Estimated by a model fitted to DFT

crystal & system & theory & result \\
\hline
hexagonal GaN & pair made of C replacing N and interstitial Ni & surrogate HSE06 & pairing energy (energy released on pairing) for $\mathrm{C_{N}}$′ + $\mathrm{Ni_{i}}^{×}$ → ($\mathrm{C_{N}}$-$\mathrm{Ni_{i}}$)′ 0.38 eV \\
4H-SiC & pair made of Ga replacing Si and interstitial K & ML-estimated HSE06 & pairing energy (energy released on pairing) for Fermi level at the conduction band minimum 0.68 eV \\
m-HfO$_{2}$ & pair made of Se replacing O and interstitial Cu & ML-estimated HSE06 & pairing energy (energy released on pairing) for $\mathrm{Se_{O}}^{••••••}$ + $\mathrm{Cu_{i}}^{••}$ → ($\mathrm{Se_{O}}$-$\mathrm{Cu_{i}}$)$^{••••••••}$ -2.21 eV \\
β-Ga$_{2}$O$_{3}$ & pair made of Sn replacing Ga and interstitial Li & ML-HSE06 & pairing energy (energy released on pairing) for neutral defects -0.27 eV \\